Estimates, from a fitted model

For each compound: ML-estimated Youngs modulus [GPa]; ML-estimated volume per atom [Å³]; ML-estimated modulus of rigidity [GPa]
FeO$_{0.182}$N$_{0.728}$ is 184 10.02 70
Ti$_{0.8478}$Sc$_{0.0942}$Co$_{1.902}$Mo$_{0.156}$ (space group P6$_3$/mmc) is 213 12.63 78
Nb$_6$Co$_{16}$Si$_7$ is 277 12.21 100
Ta0.3Fe0.7 is 277 12.96 100
AsB$_4$Nb$_3$Ti$_2$ is 409 11.98 170
Ti0.03Nb0.97C is 475 11.04 200
Ti$_5$Ge$_4$ is 214 16.01 90
SbInO6H3 is 106 10.07 41
GaAu3 is 55 16.55 19
Zr$_{1.9}$Fe$_{0.1}$GeC is 227 15.94 90
AuV$_2$ is 178 14.74 68
MgZr is 80 22.7 32
Ta$_2$Ti$_3$N$_2$O$_3$ is 343 10.95 140
CaCu$_3$Si$_4$O$_{12}$ is 187 10.65 73
ScCdPt$_2$ is 124 16.86 45
BaAl$_2$C$_2$ is 192 15.63 80